Predictions of a model fitted to DFT:

Y2Mg2Sr3 (#2) by ML-DFT-r2SCAN → plasmonic quality −ε1/ε2 at 633 nm 0.57